This document contains no calculations or measurements, only machine-learned estimates of what each named method would give. Some random noise has been added.

Density functional theory with ML-DFT (r2SCAN) puts the best-site segregation energy for an extra oxygen atom between lattice sites at the SiGe(110) face beneath a layer of Y3Si5 (remark: an idealized interface) at about -1.6 eV.
We report the ML-DFT (r2SCAN) segregation energy per atom (most stable interface position minus a position inside the semiconductor) for antimony at a site normally held by Si at an interface site in the CuAl/SiGe(110) stack (remark: an idealized interface) as about -1.41 eV.
The predicted segregation energy (energy change on moving the dopant from inside the semiconductor to its most stable interface site) for the oxygen interstitial at the junction of Zr5Ge3 and Si(111) (remark: an idealized interface), using ML-DFT (r2SCAN), is about -1.87 eV.
The segregation energy obtained with ML-DFT (r2SCAN) for one zirconium atom in an interstitial position at the interface between Pt2Ge (Fe2P type) and Ge(111) (remark: an idealized interface) is -3.0 eV.
In this work, the segregation energy (best interface site versus semiconductor bulk, negative values favour pile-up) for the Ga_Si substitutional defect at the buried interface of LaSi2 (ThSi2 type)-covered SiGe(110) (remark: an idealized interface) at the ML-DFT (r2SCAN) level is -0.4 eV.
Within the ML-DFT (r2SCAN) approximation, the bulk-to-interface segregation energy for the boron interstitial placed at the Tm-on-SiGe(110) interface (remark: an idealized interface) takes the value -2.7 eV.
